Neural-network predictions for materials that may not exist (not simulated directly)

ML-r²SCAN run on Y₉Zn₂InGa₆Ge₃ (R3m) finished: interband imaginary permittivity ε″ at 3 eV = 15.1
ML-r2SCAN+rVV10 run on Li8Sn8Se15S5 (C2/c) finished: E_CB2 − E_CB1 = 0.11 eV
ML-r2SCAN+SOC run on C13H21BrBi2S (P-1) finished: r2SCAN band gap with spin-orbit coupling = 2.78 eV
ML-r²SCAN run on Y₉V₁₂InNi₂₁Pd₇ (C2) finished: reflectivity for light of wavelength 650 nm = 58.6 %
ML-r²SCAN run on Zn₂CuTe (F4̄3m) (remark: probably metallic, and in good metals electrons carry most of the heat) finished: theoretical minimum κL = 0.471 W/(m·K)
ML-r²SCAN run on Ca₂Au₄ZnMg₃ (P4̄m2) finished: unscreened Drude plasma energy = 5.39 eV
ML-r²SCAN run on CeTa₁₀Si₉ (Pmmm) finished: bandwidth of hyperbolic dispersion = 0.000 eV
ML-r²SCAN run on Ga₂IrAu₉ (P4/mmm) finished: predicted band-gap energy (incl. SOC) = 0.00 eV
ML-r2SCAN+rVV10 run on F-43m CuCl(110) on Pm-3m RbAu(110) finished: minimum distance across the interface d_min = 2.35 Å
ML-r2SCAN+U run on Rb14Ti2Mn2Te9O3 (P-1) finished: predicted V(dE_g/dV) = -1.14 eV
ML-r2SCAN+rVV10 shifted to the HSE06 gap run on BaYAuTe₃ (Cmcm) finished: η_max of an ideal 0.5 μm thick solar cell (direct transitions only) = 19.9 %
ML-r²SCAN run on SrSi₃Ni₁₆PPd₂ (P3̄m1) finished: crystal binding energy relative to isolated atoms = 4.72 eV/atom